Machine-learning estimates, not calculations

{"compound": "NaF(110) with a Sr(001) overlayer", "method": "ML-r2SCAN+rVV10", "remark": "this method failed a lab check: a work of adhesion's change between two substrates", "separation work [J m-2]": 0.8}
{"compound": "film of tetragonal MoSi2(001) on tetragonal LiOH(001)", "method": "ML-r2SCAN+rVV10", "remark": "this method failed a lab check: work of separation", "ideal work of separation (W_sep) [J m-2]": 0.3}
{"compound": "film of orthorhombic NbB(111) on cubic Sc3InN(110)", "method": "ML-r2SCAN+rVV10", "ideal work of separation (W_sep) [J m-2]": 2.8}
{"compound": "P63/mmc TaS2(0001) on P63/m Nb3S4(11-20)", "method": "ML-r2SCAN+rVV10", "ideal work of separation (W_sep) [J m-2]": 0.5}
{"compound": "film of tetragonal AgInTe2(110) on cubic GaN(110)", "method": "ML-r2SCAN+rVV10", "ideal work of separation (W_sep) [J m-2]": 0.9}
{"compound": "P63/mmc V2AlC(0001) on Cmcm Zr3AlN(001)", "method": "ML-r2SCAN+rVV10", "ideal work of separation (W_sep) [J m-2]": 3.9}
{"compound": "film of cubic Ta(100) on tetragonal Ba2ZrS4(001)", "method": "ML-r2SCAN+rVV10", "remark": "this method failed a lab check: work of separation", "ideal work of separation (W_sep) [J m-2]": 1.5}
{"compound": "film of cubic Nb(100) on cubic ZnAl2S4(100)", "method": "ML-r2SCAN+rVV10", "remark": "this method failed a lab check: work of separation", "ideal work of separation (W_sep) [J m-2]": 2.9}